trigonal ordered Hf1.5Ti0.5GeC (P3m1) by ML-r²SCAN => Debye temperature 426 K
La4Ni3Ag (Pmm2) by ML-r²SCAN => Debye temperature 148 K
monoclinic TaO5 (P2_1/m) by ML-r2SCAN+rVV10 => Debye temperature 353 K
orthorhombic YNi2Mg (Pmma) by ML-r²SCAN => Debye temperature 345 K
Zn12Ag2Pd3Rh (C2/m) by ML-r²SCAN => Debye temperature 276 K
Sr2CaAu2 (P4/mbm) by ML-r²SCAN => Debye temperature 161 K
orthorhombic La6Ag5 (Immm) by ML-r²SCAN => Debye temperature 159 K
monoclinic NiBa2Br6 (P2_1/c) by ML-r²SCAN => Debye temperature 159 K
Cd2Ag4SnGeSe8 (I-4) by ML-r²SCAN => Debye temperature 163 K
LaYMgScGa4 (Cm) by ML-r²SCAN => Debye temperature 329 K
tetragonal YPt5B (P4/mmm) by ML-r²SCAN => Debye temperature 287 K
Tl2CoNi3P4 (P-4m2) by ML-r²SCAN => Debye temperature 306 K
monoclinic CuRh2Se6 (C2/m) by ML-r²SCAN => Debye temperature 270 K
cubic VIrSb (F-43m) by ML-r²SCAN => Debye temperature 274 K
orthorhombic BaNd2S4 (Pnma) by ML-r2SCAN+rVV10 => Debye temperature 277 K
tetragonal Ni3Pt4Si (I4/mmm) by ML-r²SCAN => Debye temperature 323 K
trigonal KPt3In5Ga (P-3m1) by ML-r2SCAN+rVV10 => Debye temperature 176 K
monoclinic LaBSe3 (P2_1/m) by ML-r²SCAN => Debye temperature 188 K
rhombohedral Ti2V2W3 (R-3m) by ML-r²SCAN => Debye temperature 339 K
O11Se18 (P1) by ML-r2SCAN+rVV10 => Debye temperature 131 K
Y2CoNi3P4 (P-4m2) by ML-r²SCAN => Debye temperature 479 K
orthorhombic RbScCr2O8 (Pnma) by ML-r²SCAN => Debye temperature 301 K
tetragonal YIr2Ga9 (I4_1/amd) by ML-r²SCAN => Debye temperature 263 K
monoclinic WPt5 (P2_1/m) by ML-r2SCAN+rVV10 => Debye temperature 286 K